Rough figures, taken from calculations and perturbed at random.

Next is the H_i–F_S complex in 2H-MoS2, where approximate DFT-HSE06 puts the pairing energy (energy released on pairing) for neutral defects at about 1.54 eV.
In approximate DFT-HSE06, the metastable (7+/6+) thermodynamic transition level below the conduction band edge associated with the Hf_Al–C_O complex in alpha-Al2O3 (remark: C_O–Hf_Al(+7) may not be converged; the host may rearrange around C_O–Hf_Al(+7)) is about 6.46 eV.
Modelling 1L-WTe2/1L-WSi2N4 (remark: this method failed a lab check: barrier for holes) with approximate r2SCAN+rVV10 with HSE06 band edges, one finds that the valence band step from WTe2 to WSi2N4 is about -0.78 eV.
If you need the segregation energy with respect to a bulk site for In-doped a-Ti0.33(Si,Ge)0.67/Si0.5Ge0.5 contact sample 4 (dopant on Si site 1, plane 3, coordination: 3 Ge + 1 Si), approximate r2SCAN (Ansatz, on VASP's structure, spin orbit: False) gives about -0.55 eV.
System: S for Ge in plane 2 (site 3, with 1 Ti, 3 Ge and 1 Si as neighbours) at a contact of amorphous Ti0.50(Si,Ge)0.50 on Si0.5Ge0.5, wide sample 5; functional: approximate r2SCAN (VASP, relaxed); ΔSBH for electrons: -0.22 eV.
For reference, the approximate DFT-HSE06 metastable (0/-) thermodynamic transition level below the conduction band edge for the V_Y–N_O complex in cubic Y2O3 is about 2.4 eV.
In this work, the dopant energy at the interface relative to that in bulk InP for C substituting for As or P at the In0.5Ga0.5As/InP(001) interface (areal density 1.43 × 10¹⁴ cm⁻²) at the approximate DFT-r2SCAN level is about -0.2 eV.
Property: Schottky barrier Φn; system: Er3Si5 on InP(110) (remark: this method failed a lab check: a barrier's change between two contacts on one III–V crystal; this method failed a lab check: a barrier's change between two nitrides or other such compounds on Si or Ge; 4f levels left out); approximate r2SCAN with HSE06 band edges value: 0.29 eV.
Here the conduction band step from ZrNI to In2Se3-tet for 1L-In2Se3-tet/1L-ZrNI is given by approximate r2SCAN+rVV10 with HSE06 band edges as about 0.34 eV.
As for the Si0.15625Ge0.84375–Si0.71875Ge0.28125 heterointerface on a (110) Si0.25Ge0.75 substrate, the valence band step from Si0.71875Ge0.28125 to Si0.15625Ge0.84375 with approximate HSE06 + spin-orbit coupling comes out at 0.58 eV.
Method: approximate DFT-r2SCAN; property: activation energy for diffusion (Ea); structure: vacancy-assisted diffusion of substitutional W on Al sites in Al; value: about 3.38 eV.
This section concerns the C_i–Si_C complex in diamond (C), whose pairing energy (energy released on pairing) for Si_C (q = 0) + C_i (q = +1) ⇌ (Si_C–C_i) (q = +1) in approximate DFT-HSE06 is 1.07 eV.
